Nb34S32Te34 glass by ML-r2SCAN with HSE06's shift (remark: a learned potential made the glass; this method failed a lab check) -> predicted Tauc optical gap 1.45 eV
BaYMn2O5 (barium yttrium manganese oxide) (space group P4/nmm) by ML-r2SCAN+U -> plasma frequency 1.75 eV
As31Sn34Te35 glass by ML-r2SCAN with HSE06's shift (remark: a learned potential made the glass; this method failed a lab check) -> predicted Tauc optical gap 0.31 eV
KBa4B10O18BrF2 (space group P21/c) by ML-r2SCAN -> hole effective mass 9.9 m₀
Gd-Sm-Au compound GdSmAu (space group P-62m), Au–Sm exchange defect, charge: 0 by ML-r2SCAN -> formation energy of a close antisite pair 2.03 eV
F-43m GaSb(110) on Cmc21 SrBi2Ta2O9(100) by ML-r2SCAN+rVV10 with HSE06 band edges -> barrier height for holes going from GaSb to SrBi2Ta2O9 3.17 eV
Pt3Al on amorphous ZrO2 by ML-r2SCAN (remark: a learned potential made the glass; this method failed a lab check) -> effective gate work function φm,eff 4.77 eV
Immm Ti3B4(001) on F-43m CdTe(110) by ML-r2SCAN+rVV10 with HSE06 band edges (remark: this method failed a lab check) -> n-type SBH -0.01 eV